Properties predicted by machine learning for possibly hypothetical materials

W(110) on SrO-terminated SrTiO3(001) / ML-r²SCAN+rVV10 with HSE06 band edges / n-type SBH: 0.05 eV
TiAl(101) on PbF2(111) / ML-r²SCAN+rVV10 with HSE06 band edges / n-type SBH: 1.94 eV
Rh(001) on BeAl2O4(101) / ML-r²SCAN+rVV10 with HSE06 band edges / n-type SBH: 4.92 eV
Tl(0001) on Hf-terminated SrHfO3(101) / ML-r²SCAN+rVV10 with HSE06 band edges / n-type SBH: 2.36 eV
Rh(111) on ZnGa2O4(001) / ML-r²SCAN+rVV10 with HSE06 band edges / n-type SBH: 1.44 eV
Co(0001) on corundum-structured In2O3(0001) / ML-r²SCAN+rVV10 with HSE06 band edges / n-type SBH: -0.25 eV
Al(001) on ZrO2(−111) (baddeleyite structure) / ML-r²SCAN+rVV10 with HSE06 band edges / n-type SBH: 1.10 eV
Rh(001) on La-terminated La2SiO5(010) / ML-r²SCAN+rVV10 with HSE06 band edges / n-type SBH: 2.87 eV
Cd(0001) on MgAl2O4(001) (spinel structure) / ML-r²SCAN+rVV10 with HSE06 band edges / n-type SBH: 3.00 eV
Ag(111) on CaTiO3(100) / ML-r²SCAN+rVV10 with HSE06 band edges / n-type SBH: 0.29 eV
Cu(111) on anatase-structured TiO2(101) / ML-r²SCAN+rVV10 with HSE06 band edges / n-type SBH: 0.15 eV
Pd(001) on YTaO4(−111) / ML-r²SCAN+rVV10 with HSE06 band edges / n-type SBH: 2.40 eV